Crystal, Method, Remark, Predicted E_Tauc [eV]
amorphous Sb52B48 oxynitride with 11% N, ML-r2SCAN with HSE06's shift, a learned potential made the glass; this method failed a lab check, 3.84
amorphous AsSb (atomic ratio As:Sb = 17:83), ML-r2SCAN with HSE06's shift, a learned potential made the glass; this method failed a lab check, 0.37
"amorphous Hf–Al–O–N (30.1 at.% Hf, 9.5 at.% Al, 32.6 at.% O and 27.8 at.% N)", ML-r2SCAN with HSE06's shift, a learned potential made the glass; this method failed a lab check, 3.46
amorphous Ge35Ag40Te19Se6, ML-r2SCAN with HSE06's shift, a learned potential made the glass; this method failed a lab check, 0.46
amorphous Si72K21Na7 oxide, ML-r2SCAN with HSE06's shift, a learned potential made the glass; this method failed a lab check, 6.24
amorphous GeSbSe (atomic ratio Ge:Sb:Se = 39:30:31), ML-r2SCAN with HSE06's shift, a learned potential made the glass; this method failed a lab check, 0.39
"amorphous Al–Si–O–N (34.5 at.% Al, 7.1 at.% Si, 43.9 at.% O and 14.6 at.% N)", ML-r2SCAN with HSE06's shift, a learned potential made the glass; this method failed a lab check, 5.00
amorphous Ge42Te41Ni17, ML-r2SCAN with HSE06's shift, a learned potential made the glass; this method failed a lab check, 0.69
amorphous GaSeS (atomic ratio Ga:Se:S = 15:82:3), ML-r2SCAN with HSE06's shift, a learned potential made the glass; this method failed a lab check, 1.32
amorphous Ge17Te66Se17, ML-r2SCAN with HSE06's shift, a learned potential made the glass; this method failed a lab check, 0.72
amorphous WGaTeSe (atomic ratio W:Ga:Te:Se = 17:12:46:25), ML-r2SCAN with HSE06's shift, a learned potential made the glass; this method failed a lab check, 1.05
"amorphous Pb–Ge–Sr–O (29.2 at.% Pb, 8.7 at.% Ge, 7.8 at.% Sr and 54.3 at.% O)", ML-r2SCAN with HSE06's shift, a learned potential made the glass; this method failed a lab check, 2.85